Estimated by a model fitted to DFT

According to estimated HSE06 hybrid DFT, In on Hf's site next to Mg on Hf's site in HfO2 in Pca21 (remark: shallow levels aren't counted) has a (1+/0) defect level above the top of the valence band of 0.64 eV.
At the ML-estimated HSE06 hybrid DFT level, O in an interstitial position complexed with a Cu dopant on a Si site in 4H-SiC in No. 186 (remark: shallow levels aren't counted) shows a (1+/0) defect level above the top of the valence band of 0.34 eV.